Estimates, from a fitted model

Columns: ML-estimated energy gap [eV]; ML-estimated volume modulus [gigapascals]; ML-estimated atomic volume [Å³ per atom]; ML-estimated tensile modulus [GPa]
CuW$_{0.3}$Mo$_{0.7}$O$_4$, 2.14 110 11.7 120
Ga$_2$SnGe$_{0.95}$Si$_{0.05}$S$_6$ (Fdd2), 2.11 30 24 42
Ba$_{1.6934}$Sr$_{0.0706}$H$_{2.529}$I, 3.07 26 24 42
Mg5Ga3O9F, 5.26 150 10.3 210
RbSmHgSe3, 2.34 30 30 41
Ho$_{0.18}$Lu$_{0.82}$VO$_4$, 3.70 140 13.0 140
Na$_{0.5}$Zn$_{0.5}$Ge$_{1.29}$Ga$_{0.71}$N$_3$, 3.17 150 12.1 210
LiMnAs0.9P0.1, 0.99 44 18.1 76
K$_2$HgSe$_2$, 2.38 20 32 25
Zn$_{0.12}$Cd$_{2.88}$P$_2$, 0.74 65 23 63
Na$_3$SrEu$_4$BO$_{10}$, 2.97 100 13.8 120
Rb$_2$Ga$_2$S$_6$Ge, 3.22 22 26 33
EuSnHgSe$_4$ (Ama2), 1.81 34 29 40
Fe1.7Ni0.3O3, 1.99 200 10.1 200
Nd1.6La0.4MnNiO6, 1.55 160 11.6 190
Gd$_{0.09}$Bi$_{0.91}$FeO$_3$, 2.24 110 12.8 120
CuB0.6Nd1.4O4 (I-42d), 2.10 140 11.7 160
Li2ZnMnO4, 2.11 120 9.1 170
Eu$_{0.001}$Al$_{0.999}$N, 6.13 210 10.4 320
Ga2S2Se, 2.77 42 23 59
Sr$_{4.5}$Ba$_{0.5}$Ti$_4$O$_{13}$, 3.34 160 12.5 230
Eu0.94Ba0.06YbCuSe3, 1.64 50 24 67
Na2TePbO6, 2.68 90 12.6 120
NaSbSe$_{1.9}$S$_{0.1}$, 1.38 24 27 30
Ba$_{0.55}$Eu$_{0.45}$Se, 2.22 44 33 62
Rb$_2$NaLaBr$_6$, 5.21 15 37 19
Rb$_4$HoTlS$_4$, 2.58 24 33 29
Nb$_6$Y$_2$GeO$_{20}$, 3.62 160 12.7 170
BaCrSn2O6, 2.04 110 13.7 150
Pr$_2$Sn$_2$Se$_7$, 0.93 55 26 62
Ba1.4112Sr0.3528H2.529I, 3.06 27 23 44
LiY(Te$_2$O$_5$)$_2$, 3.96 44 15.4 64